These calculated values have been blurred a little, so none is exact.

The transition level above valence band (+1/0) obtained with approximate PBE0 for Al on La's site next to Y on La's site in hexagonal La2O3 (P-3m1) (remark: the host may rearrange around Al_La–Y_La(+1)) is 0.94 eV.
Going by approximate r2SCAN+rVV10 with HSE06 band edges, the electron barrier from the lower sheet into the upper for MoTeS on HfSeS should be about -0.10 eV.
Modelling 1L-CF/1L-WSe₂ (remark: this method failed a lab check: barrier for holes) with approximate r2SCAN+rVV10 with HSE06 band edges, one finds that the hole barrier from the lower sheet into the upper is about 3.65 eV.
For reference, the approximate hybrid DFT (HSE06) metastable transition level below conduction band (+1/0) for the V_O–N_O complex in indium gallium zinc oxide (InGaZnO₄) (P2/m, #10, an ordered alloy) is 0.1 eV.
The entry for Pb in place of Ge or Si at the interface of Ge on Si(001) (1.69×10¹⁴ per cm²) records the approximate DFT (r2SCAN) energy relative to the main interface site (in place of Si, in the first atomic layer of Si) as about 0.04 eV.
Note on diffusion of the Sn_Ti-V_Ti complex in titanium(IV) oxide (TiO₂) (I4₁/amd, #141, anatase, -4 charge state) (remark: The r2SCAN search in 96 sites also met a path whose top is at only about 2.1 eV): migration barrier (in all three dimensions) with approximate DFT (r2SCAN) is 2.46 eV.
For diffusion of the Cl_O-V_O complex in zirconium(IV) oxide (ZrO₂) (P2₁/c, #14, monoclinic, +3 charge state), the approximate DFT (r2SCAN) upper bound on the migration barrier (in all three dimensions) is 2.4 eV.
For the Fe_Ga–Ca_Ga complex in monoclinic gallium sesquioxide, approximate hybrid DFT (HSE06) gives the transition level below conduction band (0/-1) as 3.16 eV.
Checked the approximate hybrid DFT (HSE06) binding energy (positive if they attract) (between neutral defects) for the Sb_Sn–Sb_Sn complex in cassiterite (tin(IV) oxide) and got -0.53 eV.
Question: For the Rh Σ19(331) GB with F_Rh at the loose site, what is the segregation energy per defect in approximate r2SCAN (Ansatz, on a learned potential's structure, mesh ang: 32)? Answer: about -2.4 eV.
The value we adopt for the approximate DFT (r2SCAN) migration barrier (in all three dimensions) of diffusion of the In_C-V_C complex in carbon (C) (Fd3̄m, #227, diamond-cubic, -2 charge state, unpaired electrons: 1) (remark: r2SCAN's barrier changed by -0.86 eV from the smaller supercell to the larger, so it may not be converged in the cell's size) is about 9.99 eV.
The approximate DFT (r2SCAN) number for the unrelaxed work of separation of a crystalline Mo₃HfN₄/ZrO₂ gate stack (remark: a learned potential made the glass) is about 3.45 J/m².
